# Estimates from a network trained on simulations for real and hypothetical materials

compound  theory  remark  result
amorphous Al0.62Si0.32Sc0.06O1.66  an ML model of a learned potential  -  mass per unit volume 2.7 g/cm³
La3Mo on top of amorphous Al2O3  ML-r²SCAN  a learned potential made the glass  rigid work of separation 2.9 J m-2